Machine-learning estimates, not calculations

| Crystal | Symmetry | Case | Theory | Remark | Result |
|---|---|---|---|---|---|
| 4H-SiC | P63mc | B substituting for C complexed with Ga substituting for C | ML-hybrid DFT (HSE06) | shallow levels aren't counted | E(−2/−1) - E_VBM 2.07 eV |
| ZrHfO4 | Pc | Ti substituting for Hf complexed with a Na interstitial defect, ordered alloy | ML-estimated hybrid DFT (HSE06) | shallow levels aren't counted | E(+1/+2) - E_VBM 0.48 eV |
| cubic diamond (C) | - | Sn at a substitutional site complexed with a F interstitial defect | ML-estimated hybrid DFT (HSE06) | shallow levels aren't counted | E(−1/0) - E_VBM 1 eV |
| wurtzite AlN | P63mc | Se on N's site next to a vacancy of N | ML-hybrid DFT (HSE06) | shallow levels aren't counted | E(+3/+4) - E_VBM 0.42 eV |
| ferroelectric orthorhombic HfO2 | - | As substituting for O complexed with C substituting for Hf | surrogate hybrid DFT (HSE06) | shallow levels aren't counted | E(−3/−1) - E_VBM 4.66 eV |
| alpha-quartz SiO2 | P3221 | Re on Si's site next to Sn on Si's site | surrogate hybrid DFT (HSE06) | shallow levels aren't counted | E(+1/+2) - E_VBM 1.75 eV |
| rocksalt MgO | - | C substituting for O complexed with an O monovacancy | ML-estimated hybrid DFT (HSE06) | shallow levels aren't counted | E(0/+1) - E_VBM 3.15 eV |
| bixbyite Y2O3 | - | Sr substituting for Y complexed with Sr substituting for Y | ML-predicted hybrid DFT (HSE06) | shallow levels aren't counted | E(0/+1) - E_VBM 0.47 eV |
| diamond cubic Si | - | Lu at a substitutional site complexed with a Co interstitial defect | ML-hybrid DFT (HSE06) | shallow levels aren't counted | E(0/+1) - E_VBM 0.29 eV |
| zincblende ZnSe | F-43m | Ca substituting for Zn complexed with Ge substituting for Zn | surrogate hybrid DFT (HSE06) | shallow levels aren't counted | E(0/+2) - E_VBM 1.43 eV |
| cubic Sc2O3 | Ia-3 | Lu on Sc's site next to interstitial Cl | ML-hybrid DFT (HSE06) | shallow levels aren't counted | E(−1/0) - E_VBM 3.89 eV |
| fluorite CaF2 | - | Ge substituting for Ca complexed with a Cu interstitial defect | surrogate hybrid DFT (HSE06) | shallow levels aren't counted | E(+1/+3) - E_VBM 4.25 eV |
| h-BN | - | P substituting for N complexed with a Be interstitial defect | ML-predicted hybrid DFT (HSE06) | shallow levels aren't counted | E(0/+2) - E_VBM 2.82 eV |
| anatase TiO2 | - | F substituting for O complexed with S substituting for O | ML-hybrid DFT (HSE06) | shallow levels aren't counted | E(+1/+3) - E_VBM 2.11 eV |
| rutile SnO2 | - | Li substituting for Sn complexed with a Co interstitial defect | ML-predicted hybrid DFT (HSE06) | shallow levels aren't counted | E(0/+1) - E_VBM 1.21 eV |
| monoclinic ZrO2 | P21/c | Al substituting for Zr complexed with In substituting for Zr | ML-predicted hybrid DFT (HSE06) | shallow levels aren't counted | E(−2/0) - E_VBM 1.51 eV |
| rutile GeO2 | P42/mnm | Br substituting for O complexed with N substituting for O | ML-estimated hybrid DFT (HSE06) | shallow levels aren't counted | E(+1/+2) - E_VBM 0.74 eV |
| B4 ZnO | - | C substituting for Zn complexed with Mg substituting for Zn | surrogate hybrid DFT (HSE06) | shallow levels aren't counted | E(0/+2) - E_VBM 2.24 eV |
| beta-Si3N4 | P63/m | Ag substituting for Si complexed with P substituting for Si | ML-predicted hybrid DFT (HSE06) | shallow levels aren't counted | E(−1/0) - E_VBM 1.65 eV |
| sinoite (Si2N2O) | - | antisite N on the O sublattice complexed with S substituting for O | ML-estimated hybrid DFT (HSE06) | shallow levels aren't counted | E(+1/+2) - E_VBM 0.55 eV |
| zincblende SiGe | F-43m | Sc substituting for Si complexed with Zn substituting for Ge, ordered alloy | ML-hybrid DFT (HSE06) | shallow levels aren't counted | E(−2/−1) - E_VBM 0.35 eV |
| wurtzite GaN | P63mc | Br substituting for N complexed with Sb substituting for Ga | ML-predicted hybrid DFT (HSE06) | shallow levels aren't counted | E(+2/+4) - E_VBM 1.79 eV |
| 2H-WSe2 | - | Mg substituting for W complexed with Ti substituting for W | ML-hybrid DFT (HSE06) | shallow levels aren't counted | E(−1/0) - E_VBM 0.17 eV |
| zircon-type ZrSiO4 | - | Al substituting for Si complexed with Ta substituting for Si | surrogate hybrid DFT (HSE06) | shallow levels aren't counted | E(−2/−1) - E_VBM 5.85 eV |